Estimates from a network trained on simulations for known or invented materials (not calculations)

ML-r²SCAN+rVV10 run on La2YAlTe6 in P63/mmc, temperature: 300 finished: isotopically pure average lattice thermal conductivity at 300 K (r2SCAN, BTE) = 1.1 W m-1 K-1